1. Al(001) in contact with rhenium diboride-type ReB₂(101̄0): ML-r²SCAN+rVV10 (remark: this method failed a lab check) interfacial work of separation 3.92 J/m^2
2. W(110) in contact with molybdenum disilicide-type MoSi₂(101): ML-r²SCAN+rVV10 (remark: this method failed a lab check) interfacial work of separation 4.72 J/m^2
3. AgMg(110) in contact with MnP-type IrSi(011): ML-r²SCAN+rVV10 (remark: this method failed a lab check) interfacial work of separation 2.46 J/m^2
4. In(101) on WB(112) (α-MoB structure): ML-r²SCAN+rVV10 (remark: this method failed a lab check) interfacial work of separation 1.87 J/m^2
5. Ga(010) in contact with tungsten carbide-type MoC(101̄1): ML-r²SCAN+rVV10 (remark: this method failed a lab check) interfacial work of separation 2.77 J/m^2
6. Rh(111) in contact with ThH2-type Pt₂Si(100): ML-r²SCAN+rVV10 (remark: this method failed a lab check) interfacial work of separation 3.90 J/m^2
7. Cd(0001) in contact with BaO-ended cubic perovskite-type BaTiO₃(001): ML-r²SCAN+rVV10 (remark: this method failed a lab check) interfacial work of separation 0.51 J/m^2
8. Ir(001) in contact with ζ-Fe2N-type V₂C(110): ML-r²SCAN+rVV10 (remark: this method failed a lab check) interfacial work of separation 5.53 J/m^2
9. Os(0001) in contact with rutile-type MgF₂(110): ML-r²SCAN+rVV10 (remark: this method failed a lab check) interfacial work of separation 0.64 J/m^2
10. Rh(001) in contact with rock salt-type TaC(110): ML-r²SCAN+rVV10 (remark: this method failed a lab check) interfacial work of separation 5.26 J/m^2
11. Ba(110) in contact with orthorhombic perovskite-type LaInO₃(001): ML-r²SCAN+rVV10 (remark: this method failed a lab check) interfacial work of separation 1.79 J/m^2
12. RuAl(110) on C-ended W2C(110) (ζ-Fe2N structure): ML-r²SCAN+rVV10 (remark: this method failed a lab check) interfacial work of separation 3.69 J/m^2